Neural-network predictions for real and hypothetical materials (not first-principles results).

According to ML-HSEsol, Ca15BaS32 [I4] has an estimated band gap E_g of 2.80 eV.
According to ML-r²SCAN+rVV10, AgGaSe2 [I-42d] (at T = 300 K) has an isotope-pure lattice thermal conductivity (LTC) of 0.70 W m⁻¹ K⁻¹.
According to ML-r²SCAN with HSE06 band edges, NbRh/AlP(001) (remark: this method failed a lab check) has an E_c − E_F at the interface of 0.67 eV.
According to ML-DFT-r2SCAN, Na2Cu2In [P4/mbm] has a Drude plasma frequency of 5.08 eV.
According to ML-HSE06 + spin-orbit coupling, a Ge1−xSnx (x = 0.09375)/In0.1875Al0.6875Ga0.125As heterostructure on GaAs(110) (remark: this method failed a lab check) has a barrier height for holes going from the first layer to the second layer of 1.11 eV.
According to ML-r²SCAN with hybrid band edges, the Si0.7Sc0.3O1.13N0.48/4H-SiC heterojunction (remark: a learned potential made the glass; this method failed a lab check) has a CBO (insulator relative to the semiconductor) of 1.83 eV.
At the ML-r²SCAN+rVV10 level, InNbHf metallic glass (atomic ratio In:Nb:Hf = 51:31:18) (remark: a learned potential made the glass) shows an E-modulus of 81 GPa.
According to ML-DFT-r2SCAN, Fe3PdZn4 [P4/mmm] has a formation energy per atom of -0.11 eV per atom.